Rough figures, taken from calculations and perturbed at random.

The transition level ε(-4/-3) measured from the VBM that approximate PBE0 assigns to the N_O–V_La complex in A-La2O3 is 3.06 eV.
Note on the W_Hf–O_i complex in m-HfO2 (remark: W_Hf–O_i(+2) is lower with its parts further apart): transition level ε(0/+2) measured from the VBM with approximate HSE06 is about 1.6 eV.
Question: For the C_Ga–S_N complex in GaN (remark: the host may rearrange around C_Ga–S_N(0)), what is the transition level ε(0/+1) measured from the VBM in approximate HSE06? Answer: 2.58 eV.
For a system consisting of the Al_Si–B_Si complex in HfSiO4 (#141) (remark: Al_Si–B_Si can rearrange into a lower defect), the approximate r²SCAN transition level ε(-1/0) measured from the VBM is -0.3 eV.
For the Ge_Si–H_i complex in quartz (SiO2) (#154), the transition level ε(-1/+1) measured from the VBM expected from approximate PBE0 is about 5.03 eV.
The transition level ε(-3/-1) measured from the VBM that approximate PBE0 assigns to the Cl_O–V_Zr complex in monoclinic ZrO2 (remark: Cl_O–v_Zr can rearrange into a lower defect) is 2.20 eV.
Note that the approximate r²SCAN transition level ε(-2/-1) measured from the VBM for Y on Zr's site next to Y on Zr's site in ZrSiO4 (I41/amd) is about 0.17 eV.
For the Cd_Ga–Si_Ga complex in GaN, the transition level ε(0/+1) measured from the VBM expected from approximate r²SCAN is about 0.1 eV.
As for the Ba_Hf–Mg_Hf complex in m-HfO2 (remark: the host may rearrange around Ba_Hf–Mg_Hf(-2)), the transition level ε(-4/-2) measured from the VBM with approximate PBE0 comes out at about 3.0 eV.
The transition level ε(0/+1) measured from the VBM that approximate HSE06 assigns to the N_Si–Se_Si complex in Si is about 0.69 eV.
This section concerns Al on Hf's site next to interstitial F in monoclinic HfO2 (P21/c) (remark: Al_Hf–F_i(0) can rearrange into a lower defect; Al_Hf–F_i can rearrange into a lower defect), whose transition level ε(-2/0) measured from the VBM in approximate r²SCAN is about 1.42 eV.
The transition level ε(+1/+2) measured from the VBM for the Mg_In–N_O complex in bixbyite In2O3 (#206), according to approximate r²SCAN, is about 0.9 eV.
